Estimates, from a fitted model

Columns: ML-estimated Debye temperature θ_D [K]; ML-estimated thermal conductivity [W/(m K)]
CsFeP (P4/nmm) | 201, 3.86
Cd0.882Be0.018Si0.84Se | 229, 1.49
Sc8AlCu3.88Ge41.12 | 350, 14.4
tellurium(II) chloride | 148, 1.22
La1 Pb1 Rh1 | 199, 5.2
Al3 As2 O2 Sr2 | 333, 3.39
CdH6C4N8 | 282, 1.98
Au4 Cd2 Gd1 | 170, 22.0
Co2 Lu1 Ni1 Sb3 Zr2 | 351, 4.99
Pr0.9Sm0.1Co1.8As2 | 309, 9.6
Nb1 Pd1 S5 | 243, 5.9
Bi1 Ce1 O1 Se2 | 196, 0.82
As1 Mn1 Zr1 | 387, 5.5
Al1 Co2 Ge1 | 460, 30.7
Au2 Ca1 F8 | 187, 1.18
Cr1.3Fe0.7As | 353, 3.51